Estimated by a model fitted to DFT

Q: What does estimated r2SCAN+rVV10 give for Cmcm HfSi2(001) on P3221 SiO2(10-10) (remark: this method failed a lab check: work of separation)?
A: The work of separation is 2.43 J/m2.

Task: estimate the estimated r2SCAN+rVV10 result for the K(110)/corundum-structured Ga2O3(0001) interface (remark: this method failed a lab check: a work of adhesion's change between two substrates).
Answer: work of separation 1.38 J/m2